Surrogate-model predictions for possibly hypothetical materials.

[ML-HSE06] hexagonal MgRbBr3 (P63/mmc), Rb antisite on the Mg site (remark: further charges may be stable): transition level above valence band (0/-1) = 0.84 eV
[ML-r2SCAN with HSE06 band edges] cubic Ge (Fd-3m), substitutional Ni dopant (remark: further charges may be stable): transition level above valence band (0/-1) = 0.29 eV
[ML-r2SCAN with HSE06 band edges] Ba2TiO4 (P21/c), Ir on O's site (remark: further charges may be stable): transition level above valence band (0/-1) = 3.31 eV
[ML-DD-RSH-CAM] hexagonal ThMgN2 (P63/mmc), N vacancy (remark: further charges may be stable): transition level above valence band (0/-1) = 2.85 eV
[ML-DD-RSH-CAM] rhombohedral BYO2 (R-3m), B antisite on the Y site (remark: further charges may be stable): transition level above valence band (0/-1) = 2.99 eV
[ML-r2SCAN+rVV10 with HSE06 band edges] triclinic ordered Ag2Te0.75Se0.25 (P1), O replacing Te (remark: further charges may be stable): transition level above valence band (0/-1) = 0.70 eV
[ML-HSE06] Cu2MgSiSe2S2 (Fmm2), Al on Mg's site (remark: further charges may be stable): transition level above valence band (0/-1) = 2.24 eV
[ML-r2SCAN with HSE06 band edges] triclinic Mg11TlSe4S8 (P1), Nb replacing S (remark: further charges may be stable): transition level above valence band (0/-1) = 1.43 eV
[ML-HSE06] trigonal Zn2BaF6 (P-31m), Li replacing F (remark: further charges may be stable): transition level above valence band (0/-1) = 6.08 eV
[ML-HSE06] rhombohedral ScBiTe3 (R3m), Y replacing Bi (remark: further charges may be stable): transition level above valence band (0/-1) = 1.37 eV
[ML-r2SCAN with HSE06 band edges] Cu2CdSiSe2Te2 (C2), Al on Si's site (remark: further charges may be stable): transition level above valence band (0/-1) = 0.04 eV
[ML-r2SCAN+rVV10 with HSE06 band edges] rhombohedral PtS2 (R-3m), N replacing S (remark: further charges may be stable): transition level above valence band (0/-1) = 1.43 eV
[ML-r2SCAN+rVV10 with HSE06 band edges] Rb2Pd3Se4 (Fddd), N on Se's site (remark: further charges may be stable): transition level above valence band (0/-1) = 1.08 eV
[ML-HSE06] tetragonal MgBaAsF (P4/nmm), C replacing As (remark: further charges may be stable): transition level above valence band (0/-1) = 1.17 eV
[ML-r2SCAN+rVV10 with HSE06 band edges] monoclinic CdCu2GeTe2Se2 (C2), Li replacing Cd (remark: further charges may be stable): transition level above valence band (0/-1) = 0.03 eV
[ML-r2SCAN with HSE06 band edges] tetragonal Cd4BaS5 (P-4m2), Cd vacancy (remark: further charges may be stable): transition level above valence band (0/-1) = 0.93 eV
[ML-r2SCAN with HSE06 band edges] cubic Zn4B6O12Te (I-43m), Zn antisite on the B site (remark: further charges may be stable): transition level above valence band (0/-1) = 1.30 eV
[ML-r2SCAN with HSE06 band edges] Ba3Sn2Ge2Se (R3c), Ba vacancy (remark: further charges may be stable): transition level above valence band (0/-1) = 0.11 eV
[ML-r2SCAN with HSE06 band edges] Li4P2S6 (P-3m1), Br on S's site (remark: further charges may be stable): transition level above valence band (0/-1) = 2.18 eV
[ML-HSE06] orthorhombic Ga6Ba2O11 (Pnnm), Zn replacing O (remark: further charges may be stable): transition level above valence band (0/-1) = 3.90 eV
[ML-HSE06] cubic V2HfO7 (Pa-3), Cr replacing Hf (remark: further charges may be stable): transition level above valence band (0/-1) = 1.93 eV
[ML-r2SCAN+rVV10 with HSE06 band edges] monoclinic BiSbTe3 (P2/m), Pb replacing Bi (remark: further charges may be stable): transition level above valence band (0/-1) = 0.00 eV
[ML-r2SCAN+rVV10 with HSE06 band edges] tetragonal CdCaTe2 (P-4m2), Cd antisite on the Te site (remark: further charges may be stable): transition level above valence band (0/-1) = 2.18 eV
[ML-HSE06] Ti2Ni2AlBi (I-42d), Pd on Bi's site (remark: further charges may be stable): transition level above valence band (0/-1) = 0.34 eV